Machine-learning estimates, not calculations

{"formula": "hexagonal La2O3", "case": "Cu(La) diffusing via V(La) [-4]", "xc": "surrogate r2SCAN", "long-range migration barrier [eV]": 1.64}
{"formula": "silicon", "case": "complex of the Mn_i defect and Ni at an interstitial site at nearest-neighbour separation", "xc": "estimated HSE06", "pair binding energy for a Fermi level at mid-gap [eV]": 0.32}
{"formula": "2H-MoS2", "sg": "P63/mmc", "case": "nearest-neighbour pair of Al occupying one Mo site and a single Sn atom replacing Mo", "xc": "estimated HSE06", "binding energy with pair and constituents neutral [eV]": 0.2}
{"formula": "β-Ga2O3", "case": "P_O-V_O pair", "xc": "surrogate HSE06", "remark": "shallow levels aren't counted", "transition level above valence band (+1/-1) [eV]": 3.36}